Task: estimate the ML-r2SCAN+rVV10 result for triclinic Zn7Al6Mn3RbSb13 (#1).
Answer: estimated E_gap 0.6 eV

Task: estimate the ML-r2SCAN+rVV10 with HSE06 band edges result for a film of SrF2 (110) on BP (100).
Answer: ΔE_v (SrF2 relative to BP) -3.0 eV

Q: What does ML-r2SCAN+rVV10 give for amorphous Sn55Ba20B16Ag9 oxide (remark: a learned potential made the glass)?
A: The Young modulus is 75 GPa.

Task: estimate the ML-r2SCAN+rVV10 result for monolayer Bi2Se3 on Mg(0001).
Answer: rigid work of separation 2.1 J/m^2

Q: What does ML-r2SCAN+rVV10 with HSE06 band edges give for a film of Bi2OS2 (001) on BeTe (110)?
A: The ΔE_v (Bi2OS2 relative to BeTe) is -0.7 eV.

Task: estimate the ML-HSE06+SOC result for Hg0.625Mg0.375Se0.125Te0.875/Hg0.5625Mg0.4375Te on CdTe(001) (remark: this method failed a lab check).
Answer: ΔE_v (Hg0.625Mg0.375Se0.125Te0.875 relative to Hg0.5625Mg0.4375Te) 0.1 eV

Q: What does ML-HSE give for a P antisite on the In site (P_In) in tetragonal GaInP2 (#115) (remark: further charges may be stable)?
A: The transition level ε(0/-) measured from the VBM is 1.7 eV.

Q: What does ML-r2SCAN+rVV10 give for Ge–Sb–Te glass (39 at.% Ge, 36 at.% Sb and 25 at.% Te) (remark: a learned potential made the glass)?
A: The dens. is 5.8 g/cm3.

Task: estimate the ML-r2SCAN+D3 result for amorphous Ga28Ge14Sb10Te40Se8 (remark: a learned potential made the glass).
Answer: energy of formation per atom -0.2 eV per atom

Task: estimate the ML model of the study of adsorption in HSE06 (starting from r2SCAN's structures) result for a (001)-oriented surface of tetragonal CrHoGe (#129).
Answer: E_ads(O) from HSE06 -1.6 eV

Task: estimate the ML-r2SCAN with HSE06's shift result for Hf-Lu-Al-O-N glass (cation ratio Hf:Lu:Al = 58:35:7, N/(N+O) = 0.3) (remark: a learned potential made the glass; this method failed a lab check).
Answer: estimated Tauc-plot optical bandgap 3.7 eV

Task: estimate the ML-r2SCANh result for cubic Mg32GeC15 (#229).
Answer: estimated E_gap 1.1 eV